Formula & Space group & Method & Estimated energy band gap [eV] \\
\hline
Li4CrNbO6 & C2 & ML-HSE06 & 4.3 \\
Li3CeN2 (lithium cerium nitride) & P-3m1, No. 164 & ML-HSE06 & 1.1 \\
CdSiSe3 & I-42d & ML-G0W0 with spin-orbit coupling & 3.1 \\
CdGa2Te4 (cadmium gallium telluride) & I-4, No. 82 & ML-evGW0 & 2.2 \\
MnZrS3 (manganese zirconium sulfide) & P-6c2, No. 188 & ML-HSE06 & 1.1 \\
Gd3Al4SiO11V & F222 & ML-HSE06 & 1.9 \\
K2Rb3CuH12Ir2 & Fm-3m, No. 225 & ML-HSE06 & 3.4 \\
WCr2AcRbO11 & P-3m1, No. 164 & ML-HSE06 & 4.1 \\
Ag7MgF12 & R-3 & ML-HSE06 & 0.0 \\
InMo2S4 (indium molybdenum sulfide) & R-3m, No. 166 & ML-HSE06 & 0.0 \\
Sr7Zn4Cd8W3O42 & P-1 & ML-HSE06 & 3.6 \\
BaF3 (barium fluoride) & R-3, No. 148 & ML-HSE06+D3 & 3.6 \\
CuZnTeI & R3m & ML-HSE06 & 2.2 \\
Bi3Ga2Sr9Na9O26 & R-3c, No. 167 & ML-HSE06 & 2.4 \\
NaSr3PaO6 (sodium strontium protactinium oxide) & R-3c, No. 167 & ML-HSE06 & 5.3 \\
Sr2F2BiSb & P-6m2, No. 187 & ML-HSE06 & 0.5 \\
C10H26Cl2MgN6O8 & P-1, No. 2 & ML-HSE06 & 5.1 \\
LaSbO3 & R3m, No. 160 & ML-HSE06 & 4.6 \\
LuZnRhO4 & P2/m & ML-HSE06 & 2.8 \\
Sc7GaO12 (scandium gallium oxide) & R-3, No. 148 & ML-HSE06 & 6.1 \\
CoWC2 (cobalt tungsten carbide) & P4/mmm, No. 123 & ML-HSE06 & 0.0 \\
Cs2RbNb3F18 (cesium rubidium niobium fluoride) & Pm, No. 6 & ML-HSE06 & 7.2 \\
Cs2NaCuBr6 (cesium sodium copper bromide) & Fm-3m, No. 225 & ML-HSE06 & 0.8 \\
C4H16Cl2ZnN4O8 & P-1, No. 2 & ML-HSE06 & 6.2 \\